Machine-learning estimates, not calculations

Compound  Functional  Remark  Work of separation W$_{sep}$ [J/m^2]
tetragonal Nb$_{5}$Se$_{4}$ (110) on cubic TaIr$_{3}$ (100)  ML-predicted r2SCAN+rVV10  -  2.7
tetragonal TiSb$_{2}$ (110) on tetragonal HfSiO$_{4}$ (110)  ML-predicted r2SCAN+rVV10  this method failed a lab check: work of separation  1.4
Fm-3m Cu(111) on P63/mmc Lu(10-10)  ML-predicted r2SCAN+rVV10  -  3.3
K (110) on an Al-terminated γ-LiAlO2-type LiAlO$_{2}$ (101) substrate  ML-predicted r2SCAN+rVV10  this method failed a lab check: a work of adhesion's change between two substrates  0.9
cubic Co (100) on orthorhombic Nb$_{2}$B$_{3}$ (111)  ML-predicted r2SCAN+rVV10  -  4
TiN (001) on a rutile-type RuO$_{2}$ (110) substrate  ML-predicted r2SCAN+rVV10  this method has passed no lab check, and failed one on pairs that react  2.7
I-43m Li3NbO4(100) on Fm-3m CaS(100)  ML-predicted r2SCAN+rVV10  -  0.6
Fe(110) on LaGaO3(010) (orthorhombic perovskite structure)  ML-predicted r2SCAN+rVV10  this method failed a lab check: a work of adhesion's change between two substrates  2.3
cubic YZn (100) on cubic Mo$_{3}$Ge (100)  ML-predicted r2SCAN+rVV10  -  3.8
Fm-3m CaO(100) on I-42d CdSnAs2(110)  ML-predicted r2SCAN+rVV10  -  0.4
tetragonal CrO$_{2}$ (101) on cubic V (110)  ML-predicted r2SCAN+rVV10  -  4.7
Pm-3m SrTl(110) on Fm-3m KF(100)  ML-predicted r2SCAN+rVV10  this method failed a lab check: work of separation  0.4
orthorhombic Sr$_{3}$P$_{4}$ (010) on monoclinic GdNbO$_{4}$ (010)  ML-predicted r2SCAN+rVV10  -  0.9
tetragonal ZrS (001) on monoclinic ScNbO$_{4}$ (110)  ML-predicted r2SCAN+rVV10  this method failed a lab check: work of separation  0.7
hexagonal C (0001) on hexagonal PbI$_{2}$ (0001)  ML-predicted r2SCAN+rVV10  this method failed a lab check: work of separation  0.2
TiAl (101) on a Si-terminated W5Si3-type W$_{5}$Si$_{3}$ (110) substrate  ML-predicted r2SCAN+rVV10  this method has passed no lab check, and failed one on pairs that react  3.3